Estimated by a model fitted to DFT

We ran ML-HSE06 on a complex of interstitial Mn and Ba substituting for Zr at nearest-neighbour separation in monoclinic ZrO2 (P21/c) and found that its energy lowering upon pairing, Ba_Zr(0) + Mn_i(+3) → Ba_Zr–Mn_i(+3) is 0.95 eV.
When the B_Hf-C_O complex in monoclinic HfO2 is calculated with estimated HSE06, the fixed-charge binding energy for B_Hf(-1) + C_O(-2) → B_Hf–C_O(-3) is 0.61 eV.
When F on N's site next to interstitial Na in wurtzite GaN (P63mc) is calculated with ML-estimated HSE06, the reaction energy gain for F_N(0) + Na_i(+1) → F_N–Na_i(+1) is 0.44 eV.
We ran estimated HSE06 on the V_Si defect as a nearest neighbour of F at an interstitial site in 3C-SiC and found that its Fermi-level-dependent binding energy at mid-gap is 3.23 eV.